Estimated by a model fitted to DFT

According to ML-estimated hybrid DFT (HSE06), a K–Y defect pair (K_{Zr}–Y_{Zr}) in m-ZrO2 has a binding energy of the complex (neutral defects, energy cost of separating the pair) of 1.09 eV.
According to ML-estimated hybrid DFT (HSE06), a Ti–Zr defect pair (Ti_{La}–Zr_{La}) in hexagonal La2O3 (remark: shallow levels aren't counted) has a (-/2-) CTL above the VBM of 4.82 eV.
According to surrogate hybrid DFT (HSE06), an As–vacancy defect pair (As_{Zn}–V_{O}) in wurtzite ZnO [P63mc, hexagonal] (remark: shallow levels aren't counted) has a (5+/3+) CTL above the VBM of 0.06 eV.
At the ML-hybrid DFT (HSE06) level, an Ag–Ta defect pair (Ag_{Sn}–Ta_{Sn}) in cassiterite (SnO2) shows a binding energy of the complex (Ag_{Sn}⁻ + Ta_{Sn}⁺ -> (Ag_{Sn}-Ta_{Sn})⁰, energy cost of separating the pair) of 0.99 eV.
At the ML-predicted hybrid DFT (HSE06) level, interstitial Cu next to interstitial H in diamond-cubic Ge [Fd-3m] shows a binding energy of the complex (neutral defects, energy cost of separating the pair) of 1.52 eV.
At the ML-estimated hybrid DFT (HSE06) level, a Cl–Mn defect pair (Cl_{i}–Mn_{i}) in diamond cubic Si [Fd-3m, cubic] (remark: shallow levels aren't counted) shows a (2+/+) CTL above the VBM of 0.51 eV.
According to ML-predicted hybrid DFT (HSE06), a Sc–Be defect pair (Sc_{Ti}–Be_{i}) in tetragonal SrTiO3 [I4/mcm, tetragonal] has a binding energy of the complex (Fermi level at the host's own trapped hole's level, energy cost of separating the pair) of 0 eV.
According to ML-predicted hybrid DFT (HSE06), C on Ga's site next to Ni on Ga's site in wurtzite GaN [P63mc] (remark: shallow levels aren't counted) has a (2+/+) CTL above the VBM of 0.05 eV.
According to estimated hybrid DFT (HSE06), a Na–O defect pair (Na_{Hf}–O_{i}) in ordered Hf0.5Zr0.5O2 [Pc, monoclinic] (an ordered alloy) has a binding energy of the complex (Na_{Hf}³⁻ + O_{i}²⁻ -> (Na_{Hf}-O_{i})⁵⁻, energy cost of separating the pair) of -0.13 eV.
At the ML-estimated hybrid DFT (HSE06) level, a S–Sb defect pair (S_{P}–Sb_{In}) in zinc-blende InP shows a binding energy of the complex (S_{P}⁺ + Sb_{In}⁺ + e⁻ -> (S_{P}-Sb_{In})⁺, energy cost of separating the pair) of 0.14 eV.
At the ML-predicted hybrid DFT (HSE06) level, Ge on Si's site next to P on N's site in beta-Si3N4 [P63/m] shows a binding energy of the complex (Ge_{Si}²⁻ + P_{N}⁰ -> (Ge_{Si}-P_{N})²⁻, energy cost of separating the pair) of 1.12 eV.
At the ML-estimated hybrid DFT (HSE06) level, a Ga–Mn defect pair (Ga_{O}–Mn_{Ge}) in alpha-quartz GeO2 (remark: shallow levels aren't counted) shows a (3+/2+) CTL above the VBM of 1.52 eV.